| formula | space group | method | remark | result |
|---|---|---|---|---|
| Ba25In6Ga5Sb4 | R3m, no. 160 | ML-r²SCAN | - | ΔH_f -0.6 eV atom⁻¹ |
| amorphous Zn45Sc37Ti10W8 oxide | - | ML-r²SCAN with HSE06's shift | a learned potential made the glass; this method failed a lab check | predicted Tauc gap energy E_T 4.1 eV |
| (1 -1 0) CaCoP2O7 surface | P-1, no. 2 | ML-r²SCAN | - | surface energy σ 0.6 J m-2 |
| amorphous Zr-La-O (cation ratio Zr:La = 72:28) | - | ML-r²SCAN | a learned potential made the glass | static dielectric constant ε_0 24 |
| (1 4 1) ZnSO4 surface | I-4, no. 82 | ML-r²SCAN+rVV10 | - | ionization potential (IP) 8.4 eV |
| Y2ZrN3 | Immm | ML-r²SCAN | - | room-temperature resistivity 17 μΩ cm |
| MnRuSb2 | Pnnm, no. 58 | ML-r²SCAN+rVV10 | - | ΔH_f -0.2 eV atom⁻¹ |
| TeLa12Ca3 | P2/m, no. 10 | ML-r²SCAN | - | ΔH_f -0.2 eV atom⁻¹ |
| MoP2O6 | C2/c, no. 15 | ML-r²SCAN+U | - | effective mass of electrons 4 m₀ |
| ZrTa2O7 | P2_1/c, no. 14 | ML-r²SCAN+rVV10 | - | predicted band-gap energy 3.5 eV |
| junction between KNbO3 and SrHfO3, (001) orientation, at the in-plane lattice constant of SrHfO3 | - | an ML model of a dielectric-dependent hybrid+SOC | this method failed a lab check | valence band offset E_v(first layer) − E_v(second layer) 0.7 eV |
| amorphous Si24.3Al8.9La5.4O44.2N17.2 | - | ML-r²SCAN | a learned potential made the glass | predicted E_g including tail states 3.4 eV |